These calculated values have been blurred a little, so none is exact

* Y2O3, F substituting O and migrating via a O vacancy with charge +1, bixbyite: approximate r2SCAN migration barrier (in all three dimensions) 1.51 eV
* bulk 2H-WSe2, Ar in interstitial configuration carrying total charge 0: approximate HSE06 (remark: r2SCAN's barrier changed by -0.32 eV from the smaller supercell to the larger, so it may not be converged in the cell's size) migration barrier (within the (0 0 1) plane) 1.53 eV
* LaAlO3 (R-3c), mobile interstitial Ni in charge state +1, rhombohedral, unpaired electrons: 1: approximate r2SCAN migration barrier (in all three dimensions) 1.72 eV
* bcc W, Ge_W + V_W complex: approximate r2SCAN migration barrier (in all three dimensions) 2.52 eV